Surrogate-model predictions

Crystal, Symmetry, Case, Functional, Remark, Result
monoclinic ZrO2, P21/c, Ga-on-Zr substitution immediately neighbouring a single Ag atom replacing Zr, ML-HSE06, shallow levels aren't counted, +1/0 ionization level above the VBM 0.45 eV
zircon-type ZrSiO4, -, complex of one Al atom in place of a host Si atom and one Zn atom in place of a host Si atom at nearest-neighbour separation, ML-predicted HSE06, shallow levels aren't counted, 0/-1 charge-state transition energy above the VBM 0.93 eV
cubic GaP, -, first-neighbour pair formed by the S_P substitutional defect and an empty P lattice site, ML-predicted HSE06, shallow levels aren't counted, 0/-1 level relative to the VBM 1.73 eV
rhombohedral LaAlO3, -, Mo in place of one La atom next to Zr in place of one La atom, surrogate HSE06, shallow levels aren't counted, thermodynamic charge transition level (+2/+1) from the valence band 3.35 eV